* rhombohedral Li3 Tb1 Te3 (R-3, #148), (11-20) facet: ML-r2SCAN+rVV10 (remark: 4f levels left out) ionization potential 5.2 eV
* orthorhombic B2 O4 Ra1 (Cmcm, #63): ML-HSE06 predicted band gap 5.9 eV
* La4HfTiO10 (Pnma), (210) surface, from the bulk band edges: ML-r2SCAN ionization potential 6.0 eV
* trigonal O41 Sr4 Ta10 Ti6 (P3c1, #158), at 300 K: ML-r2SCAN isotopically pure lattice thermal conductivity 1.6 W/(m K)
* monoclinic Ba1 Mo2 O6 (P2/m, #10): ML-r2SCAN resistivity at 300 K 49 μΩ cm
* bilayer CoO(OH): ML-r2SCAN+rVV10 (remark: this method failed a lab check) work of separation 0.88 J/m²
* tetragonal Li1 O2 Y1 (I4<sub>1</sub>/amd, #141), (001) facet: ML-r2SCAN ionization potential 4.4 eV
* amorphous Si0.6Ge0.4O2 on Ge: ML-r2SCAN with hybrid band edges (remark: a learned potential made the glass; this method failed a lab check) electron barrier 3.1 eV
* monoclinic C<sub>13</sub>H<sub>14</sub>Cl<sub>2</sub>N<sub>2</sub>Ca (P2<sub>1</sub>/m, #11), (10-1) facet, from the bulk band edges: ML-r2SCAN+rVV10 ionization potential 6.1 eV
* triclinic ordered ZrBr<sub>3.5</sub>Cl<sub>0.5</sub> (P1, #1): ML-r2SCAN+rVV10 electron effective mass 5 m_e
* rhombohedral ordered K<sub>0.5</sub>Na<sub>0.5</sub>BCl<sub>4</sub> (R-3, #148): ML-HSE06 predicted band gap 7.4 eV
* NiGa on Ga2AsP(110): ML-r2SCAN interface energy 1.0 J/m²
* orthorhombic LiInS<sub>2</sub>: ML-r2SCAN electronic permittivity by r2SCAN 4.6
* amorphous As33Ga7Sb5S38Se17: ML-r2SCAN+D3 (remark: a learned potential made the glass) formation energy -0.2 eV/atom
* film of ZnSe<sub>2</sub>(100) [Pa-3] on SrTiO<sub>3</sub>(100) [Pm-3m]: ML-r2SCAN+rVV10 with HSE06 band edges valence offset (film less substrate) 1.4 eV
* BeCdSi2As4 (I-4): ML-r2SCAN electronic permittivity by r2SCAN 11